At the ML-r²SCAN+rVV10 level, amorphous K37Al35Mg17In11 oxide (remark: a learned potential made the glass) shows an energy of formation from the elements of -2.6 eV per atom.
At the ML-r²SCAN+rVV10 level, amorphous SiC$_3$N (ρ = 2.298 g/cm³) (remark: a learned potential made the glass) shows an energy of formation from the elements of 0.1 eV per atom.
At the ML-HSE level, interstitial sulfur (S$_{\mathrm{i}}$) in Y$_2$CdS$_4$ in Fd$\bar{3}$m (remark: further charges may be stable) shows a (0/−) defect level above the top of the valence band of 2.0 eV.
According to ML-r²SCAN+rVV10 with HSE06 band edges, iridium(001) deposited on sinoite-type disilicon dinitride oxide (110) has an n-type Schottky barrier height of 4.4 eV.